Properties predicted by machine learning for real and hypothetical materials:

## perovskite CaSnO₃, lead on the tin site (PbSn)
ML-r²SCAN with HSE06 band edges results
remark: further charges may be stable
(−1/0) defect level above the top of the valence band: 3.88 eV

## amorphous Ta71Hf15Si14 oxide
ML-r²SCAN+rVV10 results
remark: a learned potential made the glass
energy of formation from the elements: -3.11 eV per atom

## Y₂ScAl in No. 99
ML-r²SCAN results
intraband plasma frequency: 2.35 eV

## a-Hf₂₇Se₅₈Te₁₅
ML-r²SCAN+rVV10 results
remark: a learned potential made the glass
density (d): 7.10 g/cm^3